Machine-learning estimates, not calculations

With ML-r2SCAN+rVV10, we obtain for a film of bcc Mo(110) on cubic Ag2O(110) (remark: this method failed a lab check: work of separation) a work per unit area to separate the interface into two free surfaces of 4.48 J m⁻².